Learned estimates of DFT results:

We ran ML-r²SCAN+rVV10 with HSE06 band edges on BaHI(001) [P4/nmm]/SrBiO₃(011) [P2₁/c] and found that its valence offset (film less substrate) is -1.23 eV.
When Sr₃Ti₂O₇(001) [I4/mmm] on top of SiO₂(011̄1) [P3₂21] is calculated with ML-r²SCAN+rVV10 (remark: this method failed a lab check), the work of separation is 1.82 J/m².
When KNb0.75Sb0.25O3/LaAl0.75Lu0.25O3 on NaTaO3(001) is calculated with an ML model of a dielectric-dependent hybrid + spin-orbit coupling (remark: this method failed a lab check), the hole barrier from the first layer into the second is -0.59 eV.
When AuAlTe2 (Cc) is calculated with ML-r²SCAN+rVV10, the shear modulus is 13.4 GPa.
We ran ML-r²SCAN+rVV10 on amorphous Sn30Zn26Hf25B19 oxide (remark: a learned potential made the glass) and found that its density is 6.57 g/cm³.
When CuN₄H₁₂I₄ (001) (C2/m, #12) is calculated with ML-r2SCAN, the surface energy is 0.08 J/m2.
We ran ML-r2SCAN on NZP-type CsHf₂(PO₄)₃ (123̄2) (from the bulk band edges) and found that its ionization energy is 7.62 eV.
We ran ML-HSE06 on a silicon substitutional on arsenic in Ba₂SrAs₄ (Fdd2, #43) (remark: further charges may be stable) and found that its transition level above valence band (0/-1) is 0.77 eV.
We ran ML-HSE06 on V₂MoN₃ (R3̄m, #166) and found that its estimated band gap is 0.00 eV.
When Al₂SiTe (101̄4) (R3̄m, #166) is calculated with ML-RPBE, the adsorption energy of CO by RPBE is -0.38 eV.
When ZnS0.6875Te0.3125/Al0.25Ga0.75P on ZnSe(001) is calculated with ML-HSE06 + spin-orbit coupling (remark: this method failed a lab check), the hole barrier from the first layer into the second is -0.09 eV.
We ran ML-HSE06 + spin-orbit coupling on Si0.375Ge0.625/Si0.75Ge0.25 on Ge(001) (remark: this method failed a lab check) and found that its electron barrier from the first layer into the second is -0.36 eV.